Surrogate-model predictions

compound & system & functional & E$_{bind}$ (E$_{F}$ at the CBM, > 0 is attractive) [eV] \\
\hline
baddeleyite-type HfO$_{2}$ & complex of the O self-interstitial and substitutional P on the O site & ML-predicted DFT-HSE06 & 0.08 \\